cubic BaTe (100)/double perovskite Ca3WO6 (010) interface by ML-r2SCAN+rVV10 with HSE06 band edges → conduction offset (film less substrate) 0.1 eV
Zn2(TeO3)F2 (Pnma) by ML-r2SCAN meta-GGA → widest phonon gap 84 cm-1